formula	symmetry	system	functional	remark	result
VSnO₃F₂	Pnnm	-	ML-r²SCAN+rVV10	-	electron effective mass 4 m0
InP₃/InP(100) interface	-	-	ML-r²SCAN with HSE06 band edges	this method failed a lab check	φBn 0.4 eV
P4₂/mnm MgF₂(100)/P4/mmm K₂PtCl₄(001) interface	-	-	ML-r²SCAN+rVV10 with HSE06 band edges	-	valence band lineup (MgF₂ measured from K₂PtCl₄) -6.6 eV
P4mm BaTiO₃(110) covered by Pm3̄m FeCo(110), coincidence cell 2	-	-	ML-r²SCAN+rVV10	this method failed a lab check	work of separation 1.5 J m-2
Mo(Mg) alloy at 400 K	-	-	ML-DFT (r2SCAN)	-	Gibbs energy of GB segregation -0.6 eV
a-HfO₂–crystalline WMo interface	-	-	ML-DFT (r2SCAN)	a learned potential made the glass; this method failed a lab check	metal gate effective work function 3.9 eV
Fm-3m Pt(111) on Fm-3m BaS(100)	-	-	ML-r²SCAN+rVV10 with HSE06 band edges	this method failed a lab check	φBn 1.0 eV
CaHgTi₂O₆	P4₂/nmc	-	ML-DFT (r2SCAN)	-	static dielectric constant κ 204
C₁₀H₁₂IN₃O₆S	P2₁/m	-	ML-r²SCAN+rVV10	-	electron effective mass 6 m0
HfO2	Pbcn	O migration by the vacancy mechanism, path: the easiest	ML-r²SCAN on a learned potential's paths	-	Em 0.8 eV
Pd2B on diamond(111)	-	-	ML-r²SCAN with HSE06 band edges	this method failed a lab check	φBn 4.3 eV
Cs₆Fe₃TcSb₃P₄	I4̄	-	ML-r²SCAN+rVV10	-	estimated energy gap 0.1 eV
Nb₃SeICl₆	P3m1	-	ML-r²SCAN+rVV10	-	electron effective mass 4 m0
Na4Sc2GaP8Ru7	I4/mmm	-	ML-DFT (r2SCAN)	-	formation energy from the elements -0.8 eV/atom
Ga–Te–S glass (33 at.% Ga, 6 at.% Te and 61 at.% S)	-	-	ML-r²SCAN with HSE06's shift	a learned potential made the glass; this method failed a lab check	estimated Tauc gap energy ET 1.9 eV
Li6FeN4	P42/nmc	(101) surface, from the bulk band edges	ML-DFT (r2SCAN)	-	ionization potential (IP) 2.9 eV